Rough figures, taken from calculations and perturbed at random

## monoclinic HfO2 (P21/c), C on O's site next to C on O's site
approximate HSE results
remark: a level of C_O–C_O may be missing
transition level above valence band (-1/-2): 4.33 eV

## monoclinic ZrO2 (P21/c), C on O's site next to interstitial H
approximate HSE results
transition level above valence band (+3/+1): 2.79 eV